Approximate values from a learned model (not first-principles results):

Formula & Symmetry & Method & Bulk modulus [GPa] \\
\hline
Fr₂RbNiF₆ & I4/mmm, No. 139 & ML-r2SCAN+U+rVV10 & 37.0 \\
Sr₂BN₂ & P4mm, No. 99 & ML-r²SCAN & 54 \\
MgPbO3 & R-3 & ML-r²SCAN & 137 \\
Fe₄OB & P3m1, No. 156 & ML-r²SCAN & 177 \\